# Properties predicted by machine learning (not first-principles results)

When CoTi<sub>3</sub>S<sub>6</sub> (#189) is calculated with ML-r2SCAN+rVV10 (remark: without LO-TO splitting), the maximum zone-center phonon frequency (no LO-TO splitting) is 396 cm^-1.
When K<sub>2</sub>Ti<sub>7</sub>Nb<sub>11</sub>O<sub>39</sub> (#14) is calculated with ML-r2SCAN+U (remark: without LO-TO splitting), the maximum zone-center phonon frequency (no LO-TO splitting) is 894 cm^-1.
When PbNi<sub>3</sub>(P<sub>2</sub>O<sub>7</sub>)<sub>2</sub> (#2) is calculated with ML-r2SCAN+U (remark: without LO-TO splitting), the maximum zone-center phonon frequency (no LO-TO splitting) is 1209 cm^-1.
We ran ML-r2SCAN+U on scandium chromite (#148) (remark: without LO-TO splitting) and found that its maximum zone-center phonon frequency (no LO-TO splitting) is 668 cm^-1.
When NaSn(C<sub>2</sub>O<sub>4</sub>)F·Li<sub>2</sub>O (#2) is calculated with ML-r2SCAN+rVV10 (remark: without LO-TO splitting), the maximum zone-center phonon frequency (no LO-TO splitting) is 1731 cm^-1.
When Mg<sub>2</sub>VO<sub>3</sub> (#132) is calculated with ML-r2SCAN+U (remark: without LO-TO splitting), the maximum zone-center phonon frequency (no LO-TO splitting) is 590 cm^-1.
We ran ML-r2SCAN+rVV10 on Co<sub>4</sub>AlSe<sub>8</sub> (#216) (remark: without LO-TO splitting) and found that its maximum zone-center phonon frequency (no LO-TO splitting) is 336 cm^-1.
We ran ML-r2SCAN on CaTi<sub>3</sub>GeO<sub>8</sub> (#85) (remark: without LO-TO splitting) and found that its maximum zone-center phonon frequency (no LO-TO splitting) is 892 cm^-1.
We ran ML-r2SCAN on Cu<sub>3</sub>TaSSe<sub>3</sub> (#160) (remark: without LO-TO splitting) and found that its maximum zone-center phonon frequency (no LO-TO splitting) is 383 cm^-1.
When zinc thiogallate (#111) is calculated with ML-r2SCAN (remark: without LO-TO splitting), the maximum zone-center phonon frequency (no LO-TO splitting) is 376 cm^-1.
We ran ML-r2SCAN on Y<sub>3</sub>AuO<sub>6</sub> (#65) (remark: without LO-TO splitting) and found that its maximum zone-center phonon frequency (no LO-TO splitting) is 647 cm^-1.
When La<sub>3</sub>YSn<sub>4</sub>Ge<sub>8</sub> (#123) is calculated with ML-r2SCAN (remark: without LO-TO splitting), the maximum zone-center phonon frequency (no LO-TO splitting) is 197 cm^-1.
We ran ML-r2SCAN on Hf<sub>2</sub>Sc<sub>7</sub>Co<sub>3</sub>P<sub>5</sub> (#62) (remark: without LO-TO splitting) and found that its maximum zone-center phonon frequency (no LO-TO splitting) is 376 cm^-1.
We ran ML-r2SCAN0 on Ba<sub>7</sub>CoHg<sub>3</sub>Bi<sub>6</sub>O<sub>20</sub> (#12) (remark: without LO-TO splitting) and found that its maximum zone-center phonon frequency (no LO-TO splitting) is 678 cm^-1.
We ran ML-r2SCAN+U on Ti<sub>11</sub>SiS<sub>12</sub>O<sub>12</sub> (#5) (remark: without LO-TO splitting) and found that its maximum zone-center phonon frequency (no LO-TO splitting) is 866 cm^-1.
When MgH2 (P63/mmc) is calculated with ML-r2SCAN (remark: without LO-TO splitting), the maximum zone-center phonon frequency (no LO-TO splitting) is 1702 cm^-1.
We ran ML-r2SCAN on Sr<sub>2</sub>InAlSe<sub>5</sub> (#36) (remark: without LO-TO splitting) and found that its maximum zone-center phonon frequency (no LO-TO splitting) is 419 cm^-1.
When wurtz-stannite Ag<sub>2</sub>CdSiS<sub>4</sub> is calculated with ML-r2SCAN (remark: without LO-TO splitting), the maximum zone-center phonon frequency (no LO-TO splitting) is 515 cm^-1.
When TiRuTa (Pnma) is calculated with ML-r2SCAN (remark: without LO-TO splitting), the maximum zone-center phonon frequency (no LO-TO splitting) is 280 cm^-1.
We ran ML-r2SCAN on MoCu<sub>7</sub> (#225) (remark: without LO-TO splitting) and found that its maximum zone-center phonon frequency (no LO-TO splitting) is 274 cm^-1.
When Ca<sub>3</sub>Mn<sub>2</sub>IrS<sub>9</sub> (#166) is calculated with ML-r2SCAN+U (remark: without LO-TO splitting), the maximum zone-center phonon frequency (no LO-TO splitting) is 371 cm^-1.
We ran ML-r2SCAN on Ra<sub>3</sub>Sr<sub>3</sub>Fe<sub>4</sub>Te<sub>2</sub>O<sub>10</sub> (#18) (remark: without LO-TO splitting) and found that its maximum zone-center phonon frequency (no LO-TO splitting) is 723 cm^-1.
We ran ML-PBEsol+U on AgZn(SO4)2 (C2/m) (remark: without LO-TO splitting) and found that its maximum zone-center phonon frequency (no LO-TO splitting) is 1195 cm^-1.
We ran ML-r2SCAN on PuHf<sub>7</sub>S<sub>16</sub> (#2) (remark: without LO-TO splitting) and found that its maximum zone-center phonon frequency (no LO-TO splitting) is 346 cm^-1.
We ran ML-r2SCAN+rVV10 on MnPdRhS4 (Imma) (remark: without LO-TO splitting) and found that its maximum zone-center phonon frequency (no LO-TO splitting) is 379 cm^-1.
We ran ML-r2SCAN+rVV10 on Hf<sub>2</sub>Se<sub>3</sub>S<sub>3</sub> (#6) (remark: without LO-TO splitting) and found that its maximum zone-center phonon frequency (no LO-TO splitting) is 496 cm^-1.
When Rb2Na2IrO4 (P21/c) is calculated with ML-r2SCAN (remark: without LO-TO splitting), the maximum zone-center phonon frequency (no LO-TO splitting) is 696 cm^-1.
When Na<sub>3</sub>VSe<sub>4</sub> (#161) is calculated with ML-r2SCAN+rVV10 (remark: without LO-TO splitting), the maximum zone-center phonon frequency (no LO-TO splitting) is 372 cm^-1.
We ran ML-r2SCAN+rVV10 on Y5InTe4 (I4/m) (remark: without LO-TO splitting) and found that its maximum zone-center phonon frequency (no LO-TO splitting) is 185 cm^-1.
When SrMg2O3 (Immm) is calculated with ML-r2SCANh (remark: without LO-TO splitting), the maximum zone-center phonon frequency (no LO-TO splitting) is 619 cm^-1.
When Hf<sub>4</sub>Zr<sub>7</sub>BiO<sub>12</sub> (#15) is calculated with ML-r2SCAN (remark: without LO-TO splitting), the maximum zone-center phonon frequency (no LO-TO splitting) is 609 cm^-1.
When Cu<sub>2</sub>SnGeS<sub>4</sub> (#31) is calculated with ML-r2SCAN (remark: without LO-TO splitting), the maximum zone-center phonon frequency (no LO-TO splitting) is 361 cm^-1.